Surrogate-model predictions

ML-predicted r2SCAN+rVV10 run on film of CoPt (101) (P4/mmm) on CdTe (111)A (F-43m) (remark: this method failed a lab check: work of separation) finished: ideal work of separation = 1.33 J/m2
ML-predicted r2SCAN+rVV10 run on film of Mg3NF3 (100) (Pm-3m) on PtAs2 (100) (Pa-3) finished: ideal work of separation = 0.9 J/m2
ML-predicted r2SCAN+rVV10 run on film of Pt3Ge2 (100) (Pnma) on Pt (110) (Fm-3m) finished: ideal work of separation = 3.55 J/m2
ML-predicted r2SCAN+rVV10 run on film of Nb5N6 (10-10) (P6_3/mcm) on Sr3BiN (100) (Pm-3m) (remark: this method failed a lab check: work of separation) finished: ideal work of separation = 2.36 J/m2
ML-predicted r2SCAN+rVV10 run on film of NiSi2 (111) (Fm-3m) on MgI2 (0001) (P-3m1) (remark: this method failed a lab check: work of separation) finished: ideal work of separation = 0.28 J/m2
ML-predicted r2SCAN+rVV10 run on film of Mo3Ge (100) (Pm-3n) on Cu3VSe4 (100) (P-43m) (remark: this method failed a lab check: work of separation) finished: ideal work of separation = 1.83 J/m2
ML-predicted r2SCAN+rVV10 run on film of NbSe2 (0001) (P6_3/mmc) on NbP (101) (I4_1md) finished: ideal work of separation = 1.14 J/m2
ML-predicted r2SCAN+rVV10 run on film of Ir3Si (110) (I4/mcm) on SrZnF4 (001) (I4_1/a) (remark: this method failed a lab check: work of separation) finished: ideal work of separation = 0.93 J/m2
ML-predicted r2SCAN+rVV10 run on film of Ti2O (0001) (P-3m1) on Ru (10-11) (P6_3/mmc) finished: ideal work of separation = 6.47 J/m2
ML-predicted r2SCAN+rVV10 run on film of Nb3B2 (100) (P4/mbm) on TiAl3 (112) (I4/mmm) finished: ideal work of separation = 3.91 J/m2
ML-predicted r2SCAN+rVV10 run on Cu(001) on Pt-ended PtCoO2(0001) (delafossite structure) (remark: this method has passed no lab check, and failed one on pairs that react) finished: ideal work of separation = 5.06 J/m2
ML-predicted r2SCAN+rVV10 run on film of FeAl3Si2 (001) (Pbcn) on Co2AlSi2 (01-11) (P-3m1) finished: ideal work of separation = 2.82 J/m2
ML-predicted r2SCAN+rVV10 run on Re (0001) on top of Ca-terminated CaTiO3 (010) (orthorhombic perovskite structure) (remark: this method failed a lab check: a work of adhesion's change between two substrates) finished: ideal work of separation = 1.19 J/m2
ML-predicted r2SCAN+rVV10 run on film of ZrO2 (110) (Pca2_1) on CaF2 (111) (Fm-3m) finished: ideal work of separation = 1.1 J/m2
ML-predicted r2SCAN+rVV10 run on Sr (111) on top of YB6 (111) (calcium hexaboride structure) (remark: this method has passed no lab check, and failed one on pairs that react) finished: ideal work of separation = 1.32 J/m2
ML-predicted r2SCAN+rVV10 run on film of PtSn (10-10) (P6_3/mmc) on NbB2 (0001) (P6/mmm) finished: ideal work of separation = 3.32 J/m2
ML-predicted r2SCAN+rVV10 run on film of Tm (0001) (P6_3/mmc) on TmAu (111) (Pm-3m) finished: ideal work of separation = 2.67 J/m2
ML-predicted r2SCAN+rVV10 run on film of FeNi (001) (P4/mmm) on PbSe (100) (Fm-3m) (remark: this method failed a lab check: work of separation) finished: ideal work of separation = 1.86 J/m2
ML-predicted r2SCAN+rVV10 run on film of Cd (10-10) (P6_3/mmc) on Na2PtO2 (001) (Immm) (remark: this method failed a lab check: work of separation) finished: ideal work of separation = 0.66 J/m2
ML-predicted r2SCAN+rVV10 run on CoAl (110) on top of NaF (110) (rock salt structure) (remark: this method failed a lab check: a work of adhesion's change between two substrates) finished: ideal work of separation = 0.6 J/m2
ML-predicted r2SCAN+rVV10 run on Pm-3m ErMg(111) on P6322 Ni3N(0001) finished: ideal work of separation = 3.86 J/m2
ML-predicted r2SCAN+rVV10 run on film of Ag (100) (Fm-3m) on AlF3 (10-14) (R-3c) (remark: this method failed a lab check: work of separation) finished: ideal work of separation = 0.38 J/m2
ML-predicted r2SCAN+rVV10 run on film of BaSrTi2O6 (100) (I4mm) [perovskite (110)] on Ge (110) (Fd-3m) finished: ideal work of separation = 1.27 J/m2
ML-predicted r2SCAN+rVV10 run on P21/m ZrS3(001) on I41/a SrMoO4(001) finished: ideal work of separation = 0.26 J/m2
ML-predicted r2SCAN+rVV10 run on Fm-3m LaP(100) on Pm-3m BaSnO3(100) finished: ideal work of separation = 2.57 J/m2
ML-predicted r2SCAN+rVV10 run on film of Nb2C (100) (Pnma) on BP (100) (F-43m) (remark: this method failed a lab check: work of separation) finished: ideal work of separation = 4.35 J/m2
ML-predicted r2SCAN+rVV10 run on P2/c GdTaO4(010) on I4/mcm TlInSe2(100) finished: ideal work of separation = 0.44 J/m2
ML-predicted r2SCAN+rVV10 run on film of MoC (10-11) (P-6m2) on CaI2 (0001) (P-3m1) (remark: this method failed a lab check: work of separation) finished: ideal work of separation = 0.44 J/m2
ML-predicted r2SCAN+rVV10 run on film of NaInS2 (10-14) (R-3m) on Bi2Se3O10 (100) (C2/c) finished: ideal work of separation = 0.38 J/m2
ML-predicted r2SCAN+rVV10 run on P4/mmm TiAlN2(001) [rock salt (100)] on Pm-3m ThRh3(111) finished: ideal work of separation = 2.92 J/m2
ML-predicted r2SCAN+rVV10 run on film of YGe (001) (Cmcm) on LaOCl (001) (P4/nmm) (remark: this method failed a lab check: work of separation) finished: ideal work of separation = 0.64 J/m2
ML-predicted r2SCAN+rVV10 run on film of HfC (100) (Fm-3m) on NbIr (100) (P4/mmm) finished: ideal work of separation = 3.8 J/m2